Estimated by a model fitted to DFT

| formula | theory | remark | work of separation [J/m^2] |
|---|---|---|---|
| YCuS2(100)/SiSe2(010) junction | surrogate r2SCAN+rVV10 | - | 0.3 |
| Pnma MoGe2(101) on Fm-3m RbI(100) | surrogate r2SCAN+rVV10 | this method failed a lab check: work of separation | 0.6 |
| Sr(0001)/tetragonal MoO2(101) junction | surrogate r2SCAN+rVV10 | - | 2.7 |
| V2AlC(10-10)/Cu2GeTe3(010) junction | surrogate r2SCAN+rVV10 | - | 1.1 |
| R-3c LaCuO3(01-12) on Cm AlGa3N4(010) [wurtzite (11-20)] | surrogate r2SCAN+rVV10 | this method failed a lab check: work of separation | 3.1 |
| Ta3Al2C(100)/Ag2SiO3(001) junction | surrogate r2SCAN+rVV10 | this method failed a lab check: work of separation | 3.2 |
| film of Zn(0001) on Sr-terminated SrZrO3(010) | surrogate r2SCAN+rVV10 | this method failed a lab check: a work of adhesion's change between two substrates | 0.9 |
| Pt(111)/MgAu(110) junction | surrogate r2SCAN+rVV10 | - | 3.1 |
| P4/mbm Ta3B2(110) on Fm-3m Co2MnSi(110) | surrogate r2SCAN+rVV10 | - | 4.7 |
| Ti3InN(100)/NiO(100) junction | surrogate r2SCAN+rVV10 | this method failed a lab check: work of separation | 3.3 |
| Tc(0001)/HfSi2(001) junction | surrogate r2SCAN+rVV10 | - | 4.4 |
| NbSi2(10-11)/MnPt(110) junction | surrogate r2SCAN+rVV10 | - | 3.3 |
| film of Tl(0001) on MgGa2O4(001) | surrogate r2SCAN+rVV10 | this method failed a lab check: a work of adhesion's change between two substrates | 0.5 |
| film of Li(110) on PtCoO2(01−12) | surrogate r2SCAN+rVV10 | this method has passed no lab check, and failed one on pairs that react | 2.7 |
| Pm-3m Ti3AlN(100) on P-4m2 AlGaAs2(001) [zincblende (100)] | surrogate r2SCAN+rVV10 | this method failed a lab check: work of separation | 2.2 |
| film of Ti(0001) on Mo5Si3(101) | surrogate r2SCAN+rVV10 | this method has passed no lab check, and failed one on pairs that react | 4.9 |
| Pm-3m TmTl(111) on P-6m2 ZrTe(10-11) | surrogate r2SCAN+rVV10 | - | 2 |
| β-W(110)/ThO2(110) junction | surrogate r2SCAN+rVV10 | this method failed a lab check: work of separation | 2.1 |
| NiSi2(111)/Ru(10-10) junction | surrogate r2SCAN+rVV10 | - | 4 |
| Ti3SiC2(0001)/Mo2GaC(0001) junction | surrogate r2SCAN+rVV10 | - | 6.1 |
| TiSi2(001) [Fddd]/BeTe(111)B junction | surrogate r2SCAN+rVV10 | this method failed a lab check: work of separation | 1.2 |
| Li(110)/CoGe2(111) junction | surrogate r2SCAN+rVV10 | - | 2 |
| film of Nb(110) on Mo-terminated Mo3Si(110) | surrogate r2SCAN+rVV10 | this method has passed no lab check, and failed one on pairs that react | 4.7 |
| YGe(010)/MgPd(110) junction | surrogate r2SCAN+rVV10 | - | 2.1 |
| YMg(111)/Nb2GaC(0001) junction | surrogate r2SCAN+rVV10 | - | 2.9 |
| NbAs(103)/SrCaSi(100) junction | surrogate r2SCAN+rVV10 | this method failed a lab check: work of separation | 1.1 |
| film of Ir(001) on YB2(10−11) | surrogate r2SCAN+rVV10 | this method has passed no lab check, and failed one on pairs that react | 4.5 |
| Mo2N(001)/MgAg(100) junction | surrogate r2SCAN+rVV10 | - | 2.2 |